Please note that all values here are machine-learned estimates of the indicated method's results, not actual calculations or measurements. Some random noise has been added.

For a defect pair of chromium at an interstitial site and aluminum-site indium in zinc-blende AlAs (F-43m, #216), the binding energy (positive if they attract) (between neutral defects) at the surrogate DFT-HSE06 level of theory is 0.2 eV.
The binding energy (positive if they attract) (between neutral defects) for the complex formed by a substitutional zirconium impurity at the gallium site and a substitutional hafnium impurity at the gallium site (ZrGa–HfGa) in gallium(III) phosphide, according to surrogate DFT-HSE06, is about 0.7 eV.
For the Nb(Al)-V(As) complex in zinc-blende AlAs, surrogate DFT-HSE06 gives the binding energy (positive = bound) for neutral pair from neutral constituents as 1.43 eV.
The surrogate DFT-HSE06 value of the binding energy of the complex for neutral pair from neutral constituents (positive = bound) for a pair made of an interstitial vanadium atom and Cr incorporated on the La sublattice in rhombohedral LaAlO3 (R-3c) is 5.99 eV.
For the Ti$_{Mg}$-Au$_{i}$ complex in MgO, the binding energy (positive if they attract) (between neutral defects) at the surrogate DFT-HSE06 level of theory is 4.3 eV.
The surrogate DFT-HSE06 number for the binding energy (positive if they attract) (between neutral defects) of Be on Zn's site next to Ga on Zn's site in zinc-blende ZnSe (F-43m) is 1.0 eV.
Applied to a complex of the Hf vacancy and an Ag-for-Hf substitution in m-HfO₂, surrogate DFT-HSE06 gives the binding energy (positive if they attract) (between neutral defects) as 1.0 eV.
Here the binding energy of the complex for neutral pair from neutral constituents (positive = bound) for As on O's site next to interstitial B in rutile GeO2 (P42/mnm) is given by surrogate DFT-HSE06 as about 1.8 eV.
For the Na-Cl pair (Na_i–Cl_i) in zinc-blende ZnS, the association energy (neutral pair from neutral constituents, positive if bound) expected from surrogate DFT-HSE06 is 3.3 eV.
If you need the binding energy for neutral defects (positive = bound) for an interstitial gold atom next to an interstitial nitrogen atom (Au_i–N_i) in monoclinic hafnia (P21/c, monoclinic), surrogate DFT-HSE06 gives about 1.5 eV.
The surrogate DFT-HSE06 binding energy (positive if they attract) (between neutral defects) for a substitutional As impurity complexed with O in an interstitial position in diamond (C) is 4.14 eV.
Within the surrogate DFT-HSE06 approximation, the binding energy (positive if they attract) (between neutral defects) for the Alᵢ-Oᵢ associate in hafnon (HfO₄Si) takes the value about 6.0 eV.
Surrogate DFT-HSE06 predicts the pairing energy (isolated neutral defects minus neutral pair, positive if bound) for the defect formed when the V_S defect captures a single F adatom in ML WS₂ to be 4.16 eV.
